ML estimates for known or invented materials (not simulated directly)

| Compound | Space group | System | Theory | Remark | Result |
|---|---|---|---|---|---|
| LuTi on amorphous HfO2 | - | - | ML-r2SCAN meta-GGA | a learned potential made the glass; this method failed a lab check | effective work function 3.33 eV |
| monolayer InSe/Ca2N interface | - | - | ML-r2SCAN+rVV10 | - | unrelaxed work of adhesion 2.38 J/m2 |
| hexagonal Cu3Ga2AlSe6 | P63/mmc | - | ML-DD-r2SCANH with spin-orbit coupling | - | estimated band gap 0.99 eV |
| junction between GaAs and GaP0.1875As0.8125, (001) orientation, at the in-plane lattice constant of ZnSe0.5Te0.5 | - | - | ML-HSE06+SOC | this method failed a lab check | conduction band step from GaAs to GaAs0.8125P0.1875 0.11 eV |
| orthorhombic RbO(001) deposited on rhombohedral CuInO2(01-12) | - | - | ML-r2SCAN+rVV10 | this method failed a lab check | ideal work of separation (W_sep) 0.44 J/m2 |
| Fe4SiO8 | P4/mbm | - | ML-r2SCAN+U | - | conduction-band effective mass 8.3 m0 |
| tetragonal W3O7 | I4/mmm | - | ML-HSE06 hybrid DFT | - | estimated band gap 0.00 eV |
| CaZnSe2 | P-4m2 | Zn on Se's site | ML-HSE06 hybrid DFT | further charges may be stable | (+1/0) donor level above the valence band 1.88 eV |
| monoclinic CoBaO2 | C2 | (10-2) slab | ML-r2SCAN meta-GGA | - | ionisation energy 2.91 eV |
| triclinic Cr4Na3Rb5O16 | P1 | Na-on-Rb antisite, at the defect's most favorable μ limit | ML-r2SCAN with HSE06 band edges | further charges may be stable | defect formation energy at mid-gap 0.25 eV |
| NbS3 | P-1 | interstitial H, in the growth that favours it most | ML-r2SCAN+rVV10 with HSE06 band edges | further charges may be stable | defect formation energy at mid-gap 1.37 eV |
| cubic YbHg(110) contact on rhombohedral TeO3(01-12) | - | - | ML-r2SCAN+rVV10 with HSE06 band edges | this method failed a lab check | barrier height ΦBn -0.16 eV |
| junction between Ga0.375In0.625P and AlP0.375As0.625, (001) orientation, at the in-plane lattice constant of InP | - | - | ML-HSE06+SOC | this method failed a lab check | valence band step from AlAs0.625P0.375 to In0.625Ga0.375P 0.14 eV |
| Zr3TiBi2 | Immm | neutral Zr vacancy, Zr-rich | ML-r2SCAN meta-GGA | - | E_f 1.17 eV |
| junction between CdTe0.25S0.75 and In0.625Al0.125Ga0.25As, (001) orientation, at the in-plane lattice constant of GaSb | - | - | ML-HSE06+SOC | this method failed a lab check | valence band step from In0.625Al0.125Ga0.25As to CdS0.75Te0.25 -0.70 eV |
| orthorhombic FeLuO3 | Pnma | migration of the Lu vacancy, ion charge: 3, path: the easiest | ML-HSE06 on a learned potential's paths | - | migration barrier 3.02 eV |
| orthorhombic Sr3GeO(010) deposited on tetragonal CoSn2(110) | - | - | ML-r2SCAN+rVV10 | this method failed a lab check | ideal work of separation (W_sep) 1.37 J/m2 |
| monoclinic Sc2Cu3O6 | C2/m | - | ML-r2SCAN+U | - | elastic shear modulus 49 GPa |
| monoclinic Zn2Sr3O5 | C2 | - | ML-r2SCAN meta-GGA | - | estimated band gap 2.33 eV |
| tetragonal Sr2Zn2Si3Tc15Ir | P4/mmm | - | ML-r2SCAN meta-GGA | - | estimated band gap 0.00 eV |
| monoclinic Al4LaC3N | Cm | (001) slab | ML-r2SCAN meta-GGA | - | ionisation energy 2.07 eV |
| monolayer InSe/Ta2Se interface | - | - | ML-r2SCAN+rVV10 with HSE06 band edges | this method failed a lab check | barrier height ΦBn 0.06 eV |
| monoclinic AgRuNa4Sb2 | C2/m | neutral Ag vacancy, Ag-rich chemical potentials | ML-r2SCAN+rVV10 | - | E_f 0.51 eV |
| monoclinic Fe(NO3)2 (iron dinitrate) | C2/c | (11-2) slab | ML-r2SCAN+U+rVV10 | - | ionisation energy 6.69 eV |